Within an ML model of an independent-particle absorption spectrum (r2SCAN, shifted to HSE06's gap), hexagonal Sc₂O₂S (scandium oxysulfide) (#194) is found to have a refractive index at 589 nm of 2.42.